1. Re(0001)/NaF(001) (rock salt type): ML-r2SCAN+rVV10 with HSE06 band edges electron barrier 4.17 eV
2. Sb(0001)/TiO2(101) (rutile structure): ML-r2SCAN+rVV10 with HSE06 band edges electron barrier 0.53 eV
3. Al(001)/Sn-ended SrSnO3(010) (orthorhombic perovskite type): ML-r2SCAN+rVV10 with HSE06 band edges electron barrier 0.11 eV
4. Re(0001)/BeO(10−10) (wurtzite type): ML-r2SCAN+rVV10 with HSE06 band edges electron barrier 5.35 eV
5. Au(111)/CaZrO3(001) (orthorhombic perovskite type): ML-r2SCAN+rVV10 with HSE06 band edges electron barrier 2.66 eV
6. RuAl(110)/TiO2-ended BaTiO3(001) (cubic perovskite type): ML-r2SCAN+rVV10 with HSE06 band edges electron barrier 0.11 eV
7. V(110)/Bi2O3(010) (bismite type): ML-r2SCAN+rVV10 with HSE06 band edges electron barrier 0.94 eV
8. Ba(110)/YF3(010) (β-YF3 type): ML-r2SCAN+rVV10 with HSE06 band edges electron barrier 1.95 eV
9. Ni(111)/Mg-ended KMgF3(001) (cubic perovskite type): ML-r2SCAN+rVV10 with HSE06 band edges electron barrier 4.71 eV
10. RuAl(110)/Nb2O5(111) (B-type pentoxide type): ML-r2SCAN+rVV10 with HSE06 band edges electron barrier 0.55 eV
11. Ce(111)/Hf-ended SrHfO3(010) (orthorhombic perovskite type): ML-r2SCAN+rVV10 with HSE06 band edges electron barrier 1.25 eV
12. Bi(0001)/Sr-ended SrHfO3(010) (orthorhombic perovskite type): ML-r2SCAN+rVV10 with HSE06 band edges electron barrier 3.57 eV
13. Sb(0001)/TeO2(100) (paratellurite type): ML-r2SCAN+rVV10 with HSE06 band edges electron barrier 1.94 eV
14. Bi(0001) on SrO(001) (rock salt structure): ML-r2SCAN+rVV10 with HSE06 band edges electron barrier 3.16 eV
15. Sb(0001)/ThO2(111) (fluorite type): ML-r2SCAN+rVV10 with HSE06 band edges electron barrier 3.39 eV
16. Ta(110)/LiYF4(112) (scheelite type): ML-r2SCAN+rVV10 with HSE06 band edges electron barrier 3.61 eV
17. Ir(001)/NaCl(001) (rock salt type): ML-r2SCAN+rVV10 with HSE06 band edges electron barrier 3.17 eV
18. K(110)/TiO2-ended BaTiO3(001) (cubic perovskite type): ML-r2SCAN+rVV10 with HSE06 band edges electron barrier -0.26 eV
19. CuZn(110) on SrO(110) (rock salt structure): ML-r2SCAN+rVV10 with HSE06 band edges electron barrier 1.69 eV
20. In(101)/PbWO4(101) (scheelite type): ML-r2SCAN+rVV10 with HSE06 band edges electron barrier 1.56 eV
21. V(110)/LiGaO2(010) (β-NaFeO2 type): ML-r2SCAN+rVV10 with HSE06 band edges electron barrier 0.81 eV
22. Ca(111)/Mg-ended KMgF3(001) (cubic perovskite type): ML-r2SCAN+rVV10 with HSE06 band edges electron barrier 2.09 eV
23. W(110)/TiO2-ended SrTiO3(001) (cubic perovskite type): ML-r2SCAN+rVV10 with HSE06 band edges electron barrier 0.16 eV
24. Os(0001) on PbF2(111) (fluorite structure): ML-r2SCAN+rVV10 with HSE06 band edges electron barrier 2.59 eV
25. Mg(0001) on Ta3N5(011) (pseudobrookite structure): ML-r2SCAN+rVV10 with HSE06 band edges electron barrier -0.02 eV
26. Ni(001)/InTaO4(010) (wolframite type): ML-r2SCAN+rVV10 with HSE06 band edges electron barrier 1.78 eV
27. Pd(001)/ThO2(110) (fluorite type): ML-r2SCAN+rVV10 with HSE06 band edges electron barrier 3.66 eV
28. RuAl(110) on Sb2O3(100) (valentinite structure): ML-r2SCAN+rVV10 with HSE06 band edges electron barrier 1.22 eV
29. Cd(0001)/Y2Si2O7(110) (thortveitite type): ML-r2SCAN+rVV10 with HSE06 band edges electron barrier 2.41 eV
30. Bi(0001) on Y2Si2O7(110) (thortveitite structure): ML-r2SCAN+rVV10 with HSE06 band edges electron barrier 3.09 eV
31. Al(001)/Li2CO3(001) (zabuyelite type): ML-r2SCAN+rVV10 with HSE06 band edges electron barrier 3.29 eV
32. Co(0001)/PbWO4(101) (scheelite type): ML-r2SCAN+rVV10 with HSE06 band edges electron barrier 1.88 eV